A fitted model's guesses for possibly hypothetical materials (not first-principles results):

ML-r²SCAN+rVV10 with HSE06 band edges gives the Bi₂GeTe₄(0001)/TiS₂(0001) heterojunction a valence band offset E_v(Bi₂GeTe₄) − E_v(TiS₂) of 0.26 eV.
ML-r²SCAN+rVV10 gives monolayer Bi2Te3 on Ru(0001) an unrelaxed separation energy per unit area of 1.90 J m-2.
ML-r²SCAN on a learned potential's paths predicts that migration of the Be interstitial in BBe₂C₆Ti₆ (R-3m) (path: the easiest) has a migration energy of 0.74 eV.
ML-r²SCAN+rVV10 with HSE06 band edges gives MnGa(001)/Sb₂S₃(100) (remark: this method failed a lab check) a Schottky barrier Φ_n of 0.74 eV.
an ML model of a dielectric-dependent hybrid with spin–orbit coupling gives the β-Al₁.₂₅In₀.₅Ga₀.₂₅O₃/β-(AlₓGa₁₋ₓ)₂O₃ (x = 0.375) heterojunction, strained to β-AlGaO₃ (010) (remark: this method failed a lab check) a valence band offset E_v(β-Al₁.₂₅In₀.₅Ga₀.₂₅O₃) − E_v(β-Al₀.₇₅Ga₁.₂₅O₃) of -0.11 eV.
ML-r²SCAN+rVV10 predicts that the (101) surface plane of CrInS₃ (Pnma) (from the bulk band edges) has an ionization potential of 6.01 eV.
ML-r²SCAN+rVV10 predicts that amorphous silicon aluminum magnesium strontium oxynitride (Al/(Si+Al+Mg+Sr) = 0.21, Mg/(Si+Al+Mg+Sr) = 0.19, Sr/(Si+Al+Mg+Sr) = 0.09, N/(N+O) = 0.44) (remark: a learned potential made the glass) has a density of 3.08 g/cm^3.
ML-r²SCAN+rVV10 predicts that BaBr₆Cs₂Pb (P2₁/c) has a bulk modulus K of 18.6 GPa.
ML-r²SCAN predicts that C₂Ga₂Nb₂Ta (P6₃/mmc) has a plasma energy ħω_p of 4.15 eV.
ML-r²SCAN+rVV10 with HSE06 band edges predicts that Hf₂Ge(112)/AlN(11-20), fit 2 (remark: this method failed a lab check) has a Schottky barrier Φ_n of 2.38 eV.
an ML model of a dielectric-dependent hybrid with spin–orbit coupling gives the YScO₃/BaTiO₃ heterojunction, strained to GdScO₃ (001) (remark: this method failed a lab check) a conduction band offset E_c(BaTiO₃) − E_c(YScO₃) of -3.22 eV.
ML-r²SCAN with hybrid band edges gives the a-AlNbO₄/GaN insulator-semiconductor interface (remark: a learned potential made the glass; this method failed a lab check) a conduction band discontinuity (barrier for electrons) of 1.34 eV.
ML-r²SCAN predicts that CdH₁₂Mg₈O₃ (P3m1) has a ΔE_f of -0.88 eV/atom.
ML-r²SCAN gives the crystalline Lu/a-HfSiO₄ interface (remark: a learned potential made the glass) an unrelaxed interfacial separation energy per unit area of 4.01 J m-2.
ML-r²SCAN+rVV10 predicts that H₅NO₅Si₇ (P-1) has a shear elastic modulus of 14.8 GPa.
ML-r²SCAN gives a VNi₂Ga/GaN(10-10) stack an interfacial energy of 1.51 J m-2.